Values estimated by a neural network for materials that may not exist (not simulated directly)

We ran ML-r2SCAN+rVV10 on RbCs2Li3Br6 (C2/m) and found that its effective mass of electrons is 0.39 m₀. We ran ML-r2SCAN+U on LiFeAtO6 (P312, no. 149) and found that its effective mass of electrons is 1.70 m₀. We ran ML-r2SCAN on K2SnTe3O12 (R-3m) and found that its effective mass of electrons is 0.35 m₀. When the rubidium manganese iridium oxide Rb2MnIrO6 (C2, no. 5) is calculated with ML-r2SCAN+U, the effective mass of electrons is 8.4 m₀. When Ga6Te5Se (P-62m, no. 189) is calculated with ML-r2SCAN+rVV10, the effective mass of electrons is 0.30 m₀. We ran ML-r2SCAN on K6Si2O7 (Cmme, no. 67) and found that its effective mass of electrons is 0.50 m₀. When Cs2LiTbAlH9 (P-1, no. 2) is calculated with ML-r2SCAN, the effective mass of electrons is 0.81 m₀. We ran ML-r2SCAN on the zinc beryllium selenide ZnBeSe2 (P-4m2, no. 115) and found that its effective mass of electrons is 0.269 m₀. We ran ML-r2SCAN on the copper palladium fluoride CuPdF4 (C2/m, no. 12) and found that its effective mass of electrons is 4.2 m₀. We ran ML-r2SCAN+rVV10 on C9H9CrNO7 (Cc) and found that its effective mass of electrons is 12.9 m₀. When BaSrB2O5 (P2_1/c, no. 14) is calculated with ML-r2SCAN, the effective mass of electrons is 0.54 m₀. When the sodium rubidium indium fluoride NaRb2InF6 (Fm-3m, no. 225) is calculated with ML-r2SCAN, the effective mass of electrons is 0.57 m₀. We ran ML-r2SCAN+rVV10 on K2AgAsCl6 (R-3, no. 148) and found that its effective mass of electrons is 0.47 m₀. We ran ML-r2SCAN+U on the copper iron aluminum oxide Cu2FeAlO4 (R-3m, no. 166) and found that its effective mass of electrons is 5.3 m₀. When Si18H11Au (P2_1, no. 4) is calculated with ML-r2SCAN+rVV10, the effective mass of electrons is 0.59 m₀. We ran ML-r2SCAN+rVV10 on the sodium strontium tin selenide NaSrSnSe (P1, no. 1) and found that its effective mass of electrons is 0.43 m₀.